Estimates, from a fitted model

Columns: ML-estimated formation enthalpy [eV/atom]; ML-estimated hardness [GPa]
AlAg10Bi3S11 = -0.29, 1.1
Cd0.99Ag0.01S = -0.77, 1.2
Fe23Ca6 = 0.06, 4.1
Sm3Nb4Ge2Rh3O21 = -2.60, 10
Li2N2H2O5 (C2/c, monoclinic) = -0.94, 0.65
RbClS4 = -0.63, 0.68
Zn0.94Mo0.06S (F-43m) = -0.99, 2.4
Nb1.07Se0.06S1.94 = -1.20, 4.4
PdBa = -0.58, 1.4
potassium hexafluorocobaltate(III) (K3CoF6) = -2.74, 2.0
MgS4O13 = -1.60, 2.9
RuCd2Br7 = -0.79, 1.0
AlRbI4 (R3c, rhombohedral) = -1.17, 0.57
sodium hexachlorohafnate (Na2HfCl6) = -2.16, 0.79
MgF3 = -3.01, 3.4
Cu(GaO2)2 = -1.85, 10
BZr2 = -0.56, 10
Zn1.92Ti0.624Sn0.416O4 (Fd-3m) = -2.21, 9
Li5Be2H9 = -0.33, 2.6
Ag4LiO4 = -0.36, 2.6
selenium hexafluoride (SeF6) = -1.62, 0.9
Li3AgSe2 (R-3c) = -1.10, 1.3
LaAl0.24Si4.76 = -0.30, 6.6
SnZrO4 = -2.90, 10